Crystal  Space group  System  Method  Remark  Result
crystalline W3Cr on amorphous HfO2  -  -  ML-r2SCAN meta-GGA  a learned potential made the glass  unrelaxed work of separation 2.90 J/m²
Sn3C (tin carbide)  P-4m2  neutral V(Sn), Sn-rich  ML-r2SCAN meta-GGA  -  formation energy 1.07 eV
1L-HfSe2 on a Pt(100) electrode  -  -  ML-r2SCAN+rVV10  -  unrelaxed work of separation 1.46 J/m²
Pt-Cu-Zn compound Pt3CuZn4  I4/mmm  neutral V(Zn), Zn-rich  ML-r2SCAN meta-GGA  -  formation energy 1.23 eV
amorphous Sc33Hf27Ta26Zr14 oxynitride with 22% N  -  -  ML-r2SCAN meta-GGA  a learned potential made the glass  static dielectric constant 23.4
PbTi2O6 (lead titanium oxide)  Pbcn  (0 1 0)-oriented surface  ML-r2SCAN meta-GGA  -  ionization potential 7.71 eV
ClFeMg2O3  P21  (1 0 1)-oriented surface, from the bulk band edges  ML-r2SCAN+U  -  ionization potential 6.46 eV
ScS2 (scandium sulfide)  C2/m  (0 0 1)-oriented surface, from the bulk band edges  ML-HSE06 hybrid DFT  -  ionization potential 6.21 eV